Read every value below as a machine-learned estimate of what the stated method would give, not as a calculation or measurement. Some random noise has been added.

In this work, the defect-pair binding energy for the 1NN complex of Sb occupying one S site with a single Mo vacancy in MoS2 (P63/mmc) (remark: all defects neutral) at the estimated HSE06 level is about 1.5 eV.
The estimated HSE06 pair dissociation energy (energy needed to split the neutral pair into isolated neutral defects) for the Cr interstitial in the first coordination shell of the vanadium interstitial in θ-Al2O3 is about 2.3 eV.
Checked the estimated HSE06 binding energy (neutral pair relative to its separate neutral parts, positive if bound) for a pair of adjacent defects in TiO2 (P42/mnm) comprising F on the O sublattice and a single Sn atom replacing Ti and got about 0.8 eV.
The estimated HSE06 result for the pairwise binding energy of BN (F-43m) containing Cr substituting for B and an interstitial F atom as nearest neighbours (remark: all defects neutral) is 1.3 eV.
